Estimates, from a fitted model

Columns: ML-estimated elastic constant C11 [GPa]; ML-estimated highest phonon frequency ω_max [cm^-1]; ML-estimated atomic volume [Å³/atom]; ML-estimated coefficient of thermal expansion [10⁻⁶/K]; ML-estimated θ_D [K]
GeC [P63mc] 440 790 11.87 3.3 738
As2Ca2N4O15 54 1500 13.12 21 325
MoTa 380 220 16.64 6.5 323
cubic LiCl0.5Br0.5 [Fm-3m] 45 220 19.19 46 311
magnesium chloride fluoride 110 490 16.23 17 425
Ti2FeS5 120 400 17.62 17 375
ZrS12 27 560 25.4 21 201
Ba4LaMnCu2O10 170 670 14.93 13 345
V0.29Mo0.71 410 300 14.99 6.3 448
Rb0.2Cs0.8F 49 170 26.0 32 181
stibane 12 2600 17.59 26 154
Lu6O12W 250 810 12.92 9 382
Zr3Fe2 150 250 18.05 10 301
Fe1.86Ni2.14 250 280 11.47 12 433
SbAu 100 140 23.3 15 151